Estimated by a model fitted to DFT

Within estimated HSE06, the bromine-hafnium pair (Br_O–Hf_Be) in bromellite (beryllium monoxide) (remark: shallow levels aren't counted) is found to have a (2-/3-) thermodynamic transition level above the valence band edge of 9.18 eV.
The vacancy-potassium pair (Va_O–K_i) in alpha-quartz silicon(IV) oxide [P3221, no. 154] was studied in surrogate HSE06, where its E_bind (Va_O^0 + K_i^+ -> (Va_O-K_i)^+, energy cost of separating the pair) equals 0.15 eV.
The germanium-selenium pair (Ge_La–Se_O) in hexagonal lanthanum(III) oxide was studied in ML-estimated HSE06, where its E_bind (Ge_La^+ + Se_O^6+ -> (Ge_La-Se_O)^7+, energy cost of separating the pair) equals 0.71 eV.
Diffusion of interstitial silver in hexagonal GaN (gallium mononitride) [P63mc, no. 186] (wurtzite, +1 charge state) was studied in ML-estimated HSE06, where its migration barrier equals 0.81 eV.
Within surrogate HSE06, Ti on Zr's site next to interstitial Li in monoclinic ZrO2 [P21/c] is found to have an E_bind (E_F at midgap, energy cost of separating the pair) of 0.35 eV.
The antimony-vacancy pair (Sb_Zn–Va_Te) in zinc-blende ZnTe was studied in ML-estimated HSE06, where its E_bind (E_F at the CBM, energy cost of separating the pair) equals 1.1 eV.
Substitutional germanium on the aluminum site neighboring vanadium in an interstitial position in alpha-aluminium oxide was studied in surrogate HSE06 (remark: shallow levels aren't counted), where its (0/-) thermodynamic transition level above the valence band edge equals 6.52 eV.
N on C's site next to Si on C's site in C [Fd-3m] was studied in ML-estimated HSE06, where its E_bind (E_F at the VBM, energy cost of separating the pair) equals 1.14 eV.
Within ML-predicted HSE06, the gallium-nickel pair (Ga_Si–Ni_Si) in diamond cubic elemental silicon is found to have an E_bind (E_F at the CBM, energy cost of separating the pair) of 0.02 eV.
Diffusion of interstitial aluminum in cubic Y2O3 (yttrium(III) oxide) [Ia-3, no. 206] (bixbyite, -1 charge state) was studied in ML-estimated r2SCAN, where its migration barrier equals 1.26 eV.
Sb on Sn's site next to interstitial Cl in rutile SnO2 [P42/mnm] was studied in estimated HSE06, where its E_bind (neutral pair from neutral constituents, energy cost of separating the pair) equals -0.4 eV.
The indium-manganese pair (In_Hf–Mn_i) in monoclinic hafnium dioxide [P21/c, no. 14] was studied in surrogate HSE06, where its E_bind (In_Hf^- + Mn_i^+ -> (In_Hf-Mn_i)^0, energy cost of separating the pair) equals 0.54 eV.
The carbon-sodium pair (C_N–Na_B) in hexagonal boron nitride was studied in estimated HSE06, where its E_bind (E_F at midgap, energy cost of separating the pair) equals 0.94 eV.
Within ML-predicted r2SCAN, diffusion of interstitial arsenic in rhombohedral LiTaO3 (lithium metatantalate) [R3c, no. 161] (rhombohedral, +1 charge state) is found to have a migration barrier of 1 eV.
Carbon-vacancy-assisted migration of carbon-site calcium in cubic TiC (titanium(IV) carbide) [Fm-3m, no. 225] (rock-salt) was studied in ML-r2SCAN, where its migration barrier equals 4.92 eV.
The boron-beryllium pair (B_Zr–Be_i) in zircon-type ZrSiO4 was studied in ML-estimated HSE06 (remark: shallow levels aren't counted), where its (+/-) thermodynamic transition level above the valence band edge equals 4.95 eV.
N on O's site next to P on In's site in bixbyite In2O3 [Ia-3] was studied in ML-predicted HSE06 (remark: shallow levels aren't counted), where its (5+/4+) thermodynamic transition level above the valence band edge equals 0.9 eV.
The sulfur-nitrogen pair (S_N–N_i) in β-trisilicon tetranitride was studied in ML-estimated HSE06, where its E_bind (E_F at the CBM, energy cost of separating the pair) equals 0.06 eV.
Within surrogate HSE06, interstitial Cu next to interstitial Ga in beta-Ga2O3 [C2/m] is found to have an E_bind (Cu_i^+ + Ga_i^+ -> (Cu_i-Ga_i)^2+, energy cost of separating the pair) of 1.03 eV.
Within estimated HSE06, diffusion of interstitial potassium in cubic Cu2O (dicopper oxide) [Pn-3m, no. 224] (cuprite, +1 charge state) is found to have a migration barrier of 0.24 eV.
The phosphorus-titanium pair (P_Zn–Ti_Zn) in zinc-blende ZnSe [F-43m, no. 216] was studied in surrogate HSE06 (remark: shallow levels aren't counted), where its (+/0) thermodynamic transition level below the conduction band edge equals 0.79 eV.
Within ML-estimated HSE06, the calcium-chlorine pair (Ca_C–Cl_i) in 4H-carborundum (remark: shallow levels aren't counted) is found to have a (0/-) thermodynamic transition level above the valence band edge of 1.8 eV.
Gold-vacancy-assisted migration of gold-site cobalt in cubic Au (gold) [Fm-3m, no. 225] (fcc) was studied in ML-r2SCAN, where its migration barrier equals 0.74 eV.
Within ML-predicted HSE06, the rhenium-yttrium pair (Re_Ti–Y_Ti) in anatase titanium(IV) oxide is found to have an E_bind (Re_Ti^2+ + Y_Ti^- -> (Re_Ti-Y_Ti)^+, energy cost of separating the pair) of 0.2 eV.